Estimates, from a fitted model

The ML-estimated hardness of As3GeNd lies near 6.6 GPa.
ML-estimated Vickers hardness [B2NdNi] = 69 GPa
hexagonal CFeV2 (P6_3/mmc) has an ML-estimated hardness of 10.3 GPa at room temperature.